Surrogate-model predictions

According to ML-r2SCAN+rVV10, Pm-3m AuZn(111) on Fm-3m CdF2(111) (remark: this method failed a lab check: work of separation) has an ideal work of separation of 0.76 J/m².

At the ML-r2SCAN+rVV10 level, tetragonal YSi2(101) on a hexagonal Ru(0001) substrate shows an ideal work of separation of 3.97 J/m².

According to ML-r2SCAN+rVV10, the B2O3(01−11)/CuZn(110) interface (remark: this method failed a lab check: a work of adhesion's change between two substrates) has an ideal work of separation of 0.28 J/m².

According to ML-r2SCAN+rVV10, Os(0001) on W-ended W2B(001) (CuAl2 structure) (remark: this method has passed no lab check, and failed one on pairs that react) has an ideal work of separation of 6.33 J/m².

At the ML-r2SCAN+rVV10 level, the PtSi(210)/Sr(001) interface (remark: this method has passed no lab check, and failed one on pairs that react) shows an ideal work of separation of 2.18 J/m².

At the ML-r2SCAN+rVV10 level, orthorhombic Zr2Se(100) on an orthorhombic MoO3(100) substrate (remark: this method failed a lab check: work of separation) shows an ideal work of separation of 1.69 J/m².

According to ML-r2SCAN+rVV10, tetragonal Zr5Te4(100) on a cubic LuMg(110) substrate has an ideal work of separation of 1.4 J/m².

At the ML-r2SCAN+rVV10 level, Ca(111) on B-ended MgB2(10−14) (aluminium diboride structure) (remark: this method has passed no lab check, and failed one on pairs that react) shows an ideal work of separation of 1.99 J/m².